- ML Sb2Te3 contacted by WSi2 (110): ML-r²SCAN+rVV10 energy per unit area to separate the interface into unrelaxed slabs 1.4 J/m2
- AlAsP (P fraction 0.625)/AlAsP (P fraction 0.5) interface on AlAs0.3125P0.6875(001): ML-HSE06 + SOC (remark: this method failed a lab check) hole barrier from the first layer into the second layer -0.1 eV
- ordered Mg0.5Zn0.5Sb (P212121), (100) slab: ML-r2SCAN meta-GGA ionization potential 4.7 eV
- Cl2MoO2 (Cmc21): ML-r2SCAN meta-GGA E_form -1.6 eV per atom
- Rb3S3Sb (P213), (100) slab: ML-r²SCAN+rVV10 ionization potential 3.9 eV
- Ba2Mg2O2SSe (P3m1): ML-HSE06 hybrid DFT estimated bandgap 3.5 eV
- CaZrO3/LaAl0.75Y0.25O3 on NdGaO3(001): an ML model of a dielectric-dependent hybrid + SOC (remark: this method failed a lab check) hole barrier from the first layer into the second layer -0.4 eV
- a-Lu2O3/SiGe3 stack: ML-r²SCAN with hybrid band edges (remark: a learned potential made the glass; this method failed a lab check) conduction-band offset ΔEc (insulator minus the semiconductor) 2.3 eV
- Lu2P2Sn (P4/mbm), (201) slab: ML-r2SCAN meta-GGA E_surf 0.7 J/m2
- Al2CuF8 (C2/m): ML-r2SCAN meta-GGA hole mass 20 m_0
- Cl2CrCs2I2 (Cmce): ML-HSE06 hybrid DFT estimated bandgap 2.4 eV
- As3Mg2Zn2 (C2/m): ML-HSE06 hybrid DFT estimated bandgap 0.6 eV
- film of rhombohedral CaSnF6 (01-12) on cubic Ge (100): ML-r²SCAN+rVV10 with HSE06 band edges hole barrier from the film into the substrate -6.9 eV
- Ba3Ca/a-SiO2 gate stack: ML-r2SCAN meta-GGA (remark: a learned potential made the glass) work per unit area to separate the interface without relaxation 3.1 J/m2
- amorphous SiO2/HfO2 stack with an oxide layer whose cations are 50% magnesium and 50% tin: ML-r2SCAN meta-GGA (remark: a learned potential made the glass; this method failed a lab check; the HfO2 is largely crystalline) Vth shift -0.16 V
- BiMgTaO5 (P21/c), Mg migration by the vacancy mechanism, charge: 3, path: the easiest: ML-HSE06 on a learned potential's paths migration barrier 2.5 eV
- ordered Zr0.25Ti0.75As (P3m1), (10-10) slab: ML-RPBE RPBE-calculated adsorption energy E_ads for CO -1.0 eV
- AsGa (F-43m), gallium-site ytterbium: an ML model of the study of a defect (r²SCAN, against HSE06's band edges) (remark: further charges may be stable) mid-gap defect formation energy in the most favourable chemical-potential limit 2.2 eV
- Al2MnRh3 (P1), (011) slab: ML-r2SCAN meta-GGA E_surf 2.1 J/m2
- Ti3Co/a-SiO2 gate stack: ML-r2SCAN meta-GGA (remark: a learned potential made the glass; this method failed a lab check) eWF 3.7 eV
- Ag16MnAl7SiB7O32 (P1): ML-r2SCAN meta-GGA E_form -1.8 eV per atom
- Te86Ga9Sn5 glass: ML-r²SCAN+rVV10 (remark: a learned potential made the glass) mass density 5.7 g/cm³
- NZP-type BaO24P6Zr4, Ba–Zr exchange defect, charge: 0: ML-r2SCAN meta-GGA energy required to interchange two atoms on nearby lattice sites 4.7 eV
- amorphous As18Ge23Si19Se24S16: ML-r²SCAN+D3 (remark: a learned potential made the glass) ΔE_form -0.2 eV per atom